ML-r2SCAN with HSE06's shift predicts that amorphous Si93Zr7 oxynitride with 42% N (remark: a learned potential made the glass; this method failed a lab check) has a predicted Tauc gap of 4.07 eV. ML-r2SCAN with HSE06's shift predicts that amorphous Hf79Sc12Nb9 oxide (remark: a learned potential made the glass; this method failed a lab check) has a predicted Tauc gap of 4.58 eV. ML-r2SCAN with HSE06's shift predicts that glassy Ge$_{0.82}$In$_{0.18}$O$_{1.91}$ (remark: a learned potential made the glass; this method failed a lab check) has a predicted Tauc gap of 3.88 eV. ML-r2SCAN with HSE06's shift gives glassy As$_{18}$Ge$_{23}$S$_{25}$Se$_{34}$ (remark: a learned potential made the glass; this method failed a lab check) a predicted Tauc gap of 1.71 eV.